Output of a DFT surrogate for known or invented materials:

With ML-r²SCAN+rVV10, we obtain for orthorhombic BaPd(111) with a trigonal MgCl₂(0001) overlayer a shortest nearest-neighbour distance across the interface of 3.3 Å.
With ML-r²SCAN+rVV10, we obtain for cubic CuI(100) with a trigonal MgCl₂(0001) overlayer a shortest nearest-neighbour distance across the interface of 3.4 Å.